Predictions of a model fitted to DFT for known or invented materials (not simulated directly):

compound	space group	system	theory	remark	result
a-Co₀.₆₉Ga₀.₁₈Al₀.₁₃	-	-	ML-DFT (r2SCAN)	a learned potential made the glass; the modulus is about 15% above a fully relaxed glass's	Young's modulus 140 GPa
Rh3PdIn4	Im-3m	(211) surface	ML-r2SCAN+rVV10	-	surface energy 1.49 J/m2
Cs₄CdP₂	R3̄m	-	ML-hybrid DFT (HSE06)	-	electronic permittivity 4.66
BiGaO₃–K₀.₅Na₀.₅NbO₃ heterointerface, (001) orientation, at the in-plane lattice constant of SrTiO₃	-	-	an ML model of a dielectric-dependent hybrid with spin–orbit coupling	this method failed a lab check	electron barrier from the first layer into the second -0.87 eV
Mn₅V₆Pd₁₈Pt₄Rh₄	C2/m	-	ML-DFT (r2SCAN)	-	shear modulus 80 GPa
Be3Mo on amorphous Al2O3	-	-	ML-DFT (r2SCAN)	a learned potential made the glass	unrelaxed work of separation 2.69 J/m²
NdInF₄	C2/c	-	ML-hybrid DFT (HSE06)	4f levels left out	predicted band gap 3.40 eV
Ba₂GaGe₂	Cmcm	-	ML-DFT (r2SCAN)	-	energy of formation -0.61 eV/atom
MnSiP₈F₂₄	Cmm2	(001) slab	ML-r2SCAN+rVV10	-	surface energy 0.08 J/m2
Ra₃WN₄	Pmn2₁	N vacancy	ML-DD-RSH-CAM	further charges may be stable	transition level above valence band (+1/0) 2.55 eV
FeGe₄P₄	P1	N at the P position, under the most favorable growth conditions for the defect	ML-r2SCAN with HSE06 band edges	further charges may be stable	formation energy with Fermi level in mid gap 1.96 eV
Sr0.5Pb0.5Hf0.25Sn0.75O3/LaAlO3 on GdScO3(001)	-	-	an ML model of a dielectric-dependent hybrid with spin–orbit coupling	this method failed a lab check	hole barrier from the first layer into the second 0.52 eV
Mg2Ru5GeSi2	P4/mbm	-	ML-DFT (r2SCAN)	-	predicted band gap 0.00 eV
RbLaCdTe₃	Cmcm	-	ML-hybrid DFT (HSE06)	-	predicted band gap 2.34 eV
PdCrNbO6	P42nm	-	ML-r2SCAN+U	-	bulk modulus 227 GPa
NdBi₃(CO₃)₄	R32	-	ML-hybrid DFT (HSE06)	-	electronic permittivity 3.89